According to ML-HSE06, the Ca₄Gd₂Ho₂Ga₂O₁₃ (100) surface (space group Pnma, #62) (from the bulk band edges) (remark: 4f levels left out) has an electron affinity of 0.83 eV.